# Learned estimates of DFT results for real and hypothetical materials (not first-principles results)

* tetragonal KLiZnS<sub>2</sub> (I-4m2), (100) surface, from the bulk band edges: ML-r²SCAN+rVV10 ionization potential 5.48 eV
* monolayer InSe on Ti2CCl2: ML-r²SCAN+rVV10 unrelaxed work of separation W<sub>sep</sub> 0.22 J m-2
* Ir2InSi (P2/m): ML-r²SCAN bulk resistivity at room temperature 12.3 μΩ cm
* Sr2PtSbO6 (C2/m), at 300 K: ML-r²SCAN isotopically pure lattice thermal conductivity 6.3 W/m·K
* tetragonal BeGa<sub>2</sub>C<sub>2</sub> (I-42d): ML-r²SCAN predicted band-gap energy 1.28 eV
* Y2Se2Te (R-3m), (0001) surface: ML-r²SCAN+rVV10 surface energy γ 0.13 J m-2
* monoclinic Ag<sub>2</sub>Ga<sub>2</sub>Se<sub>3</sub>S (C2), vacant Se site: ML-HSE (remark: further charges may be stable) (0/−1) level relative to the valence band maximum 1.34 eV
* hexagonal ZrSc<sub>2</sub>Ti<sub>3</sub>S<sub>6</sub> (P6/mmm): ML-r²SCAN Drude plasma energy ħΩ_p 2.60 eV
* triclinic Li<sub>2</sub>CaNpH<sub>4</sub>N<sub>5</sub> (P-1): ML-r²SCAN hole eff. mass 6.3 m_0
* tetragonal Zr<sub>12</sub>Ga<sub>36</sub>Fe<sub>5</sub>Ni<sub>3</sub>Ir<sub>7</sub> (I-42m): ML-r²SCAN bulk resistivity at room temperature 103 μΩ cm
* CaLaCdTaO6 (Pc, monoclinic): ML-r²SCAN+U hole eff. mass 4.7 m_0
* orthorhombic BaPdBi (Pnma): ML-r²SCAN predicted band-gap energy 0.00 eV
* Rb3Pu2Mn2TlBr13 (C2): ML-r²SCAN+U formation energy per atom -1.72 eV per atom
* triclinic Ca<sub>8</sub>Al<sub>3</sub> (P-1): ML-r²SCAN elastic shear modulus 18.3 GPa
* Al<sub>0.5625</sub>Ga<sub>0.4375</sub>P/In<sub>0.125</sub>Ga<sub>0.875</sub>As<sub>0.875</sub>Sb<sub>0.125</sub> heterojunction, strained to Ge (001): ML-HSE06 + SOC (remark: this method failed a lab check) valence band step from the second layer to the first layer -0.85 eV
* tetragonal Ti<sub>4</sub>PdAuNi<sub>10</sub> (P4/mmm), (101) surface: ML-RPBE adsorption energy of atomic hydrogen at the GGA-RPBE level -0.66 eV